According to ML-DFT (r2SCAN), KP (potassium phosphide) in P212121 has a mean lattice thermal conductivity with one isotope of each element at 300 K by the Boltzmann equation in r2SCAN of 0.9 W/(m K).

According to ML-DFT (r2SCAN), the (111) surface of BaV2O6 in Ccce has an ionization potential of 7.3 eV.